Estimates for ideal, clean interfaces

compound  functional  remark  ideal work of separation [J/m^2]
tetragonal PbTiO3 (100) on top of PuBr3-type DyCl3 (010)  surrogate r2SCAN+rVV10  -  0.37
cubic LaRh2 (111) on top of tetragonal TiAl3 (001)  surrogate r2SCAN+rVV10  -  3.11
hexagonal Nb2GaC (10-10) on top of rhombohedral Bi (01-12)  surrogate r2SCAN+rVV10  -  1.53
rhombohedral Ti5Al2C3 (0001) on top of cubic InSb (111)A  surrogate r2SCAN+rVV10  this method failed a lab check: work of separation  2.91
Pmc21 ScAlN2(100) [wurtzite (11-20)] on P63mc AlN(10-10)  surrogate r2SCAN+rVV10  -  2.12
cubic AcH2 (111) on top of cubic BeS (111)B  surrogate r2SCAN+rVV10  this method failed a lab check: work of separation  1.06
cubic CoAl (111) on top of CaFe2O4-type SrY2O4 (100)  surrogate r2SCAN+rVV10  this method failed a lab check: work of separation  1.11
hexagonal Nb3Se4 (11-20) on top of fcc Cu (100)  surrogate r2SCAN+rVV10  -  1.29
Fm-3m Co(111) on P6422 TaSi2(0001)  surrogate r2SCAN+rVV10  -  4.52
CsCl-type PrCd (111) on top of cubic YH2 (111)  surrogate r2SCAN+rVV10  -  1.24
P-421c Pd4Se(100) on Pnnm OsSb2(010)  surrogate r2SCAN+rVV10  this method failed a lab check: work of separation  2.66
Pm-3m Cu3Au(100) on Im-3m Ta(100)  surrogate r2SCAN+rVV10  -  3.89
Hf(0001) on W2B(101) (CuAl2 structure)  surrogate r2SCAN+rVV10  this method has passed no lab check, and failed one on pairs that react  5.28
hexagonal GaN (10-10) on top of orthorhombic Sr2Ge (001)  surrogate r2SCAN+rVV10  -  1.43
trigonal PtSe2 (0001) on top of trigonal CaO2H2 (0001)  surrogate r2SCAN+rVV10  this method failed a lab check: work of separation  0.33
cubic ScAl3 (100) on top of fcc Al (111)  surrogate r2SCAN+rVV10  -  1.97
orthorhombic Ir3Si4 (100) on top of tetragonal MnPd (101)  surrogate r2SCAN+rVV10  -  3.41
β′-TaRu (101) on top of tetragonal TiSb2 (110)  surrogate r2SCAN+rVV10  -  3.19
monoclinic TaSe3 (001) on top of rock-salt InTe (110)  surrogate r2SCAN+rVV10  -  0.52
I4/mmm SrGa4(101) on P-3m1 Ti2O(10-10)  surrogate r2SCAN+rVV10  -  3.36
I4/mmm In(101) on Pnma MgB4(001)  surrogate r2SCAN+rVV10  this method failed a lab check: work of separation  1.49
fluorite-type PtIn2 (110) on top of bcc Cs (100)  surrogate r2SCAN+rVV10  -  0.99
tetragonal Hf5Te4 (110) on top of tetragonal GeO2 (100)  surrogate r2SCAN+rVV10  this method failed a lab check: work of separation  1.18
hexagonal Nb4AlC3 (0001) on top of cubic NaCl (110)  surrogate r2SCAN+rVV10  this method failed a lab check: work of separation  0.62
Fm-3m SrF2(110) on Pnma P2O5(100)  surrogate r2SCAN+rVV10  -  0.29
tetragonal CoPt (100) on top of tetragonal Fe2B (211)  surrogate r2SCAN+rVV10  -  4.23
cubic Li3Sb (111) on top of rhombohedral InBO3 (10-14)  surrogate r2SCAN+rVV10  -  1.33
tetragonal CuAl2 (110) on top of tetragonal SrCu2O2 (101)  surrogate r2SCAN+rVV10  this method failed a lab check: work of separation  1.52
Pm-3m VIr3(110) on Ibam Ti6Ge5(010)  surrogate r2SCAN+rVV10  -  5.37
Fm-3m NiSi2(110) on P-6m2 LiPd(10-11)  surrogate r2SCAN+rVV10  -  2.53
I4/mcm Hf2Ge(101) on P42/mnm IrO2(110)  surrogate r2SCAN+rVV10  -  4.24
cubic TiN (100) on top of cubic Na2S (110)  surrogate r2SCAN+rVV10  this method failed a lab check: work of separation  0.49